Al0.875Ga0.125As0.0625P0.9375/AlxGa1−xP (x = 0.5) heterojunction (substrate: Al0.5Ga0.5P(001))
functional: ML-HSE06 + spin-orbit coupling
remark: this method failed a lab check
hole barrier from the first layer into the second: -0.17 eV